Machine-learning estimates, not calculations

Fm-3m Th(100) on Fm-3m DyH2(111) by ML-predicted r2SCAN+rVV10 => ideal work of separation (W_sep) 1.61 J/m²
ZrW₂ (110)/Ba₃In₂O₆ (001) junction by ML-predicted r2SCAN+rVV10 (remark: this method failed a lab check: work of separation) => ideal work of separation (W_sep) 2.12 J/m²
HfMo₂ (100)/K (111) junction by ML-predicted r2SCAN+rVV10 => ideal work of separation (W_sep) 1.2 J/m²
Pa-3 PdAs2(100) on Pnnm RuP2(101) by ML-predicted r2SCAN+rVV10 (remark: this method failed a lab check: work of separation) => ideal work of separation (W_sep) 2.65 J/m²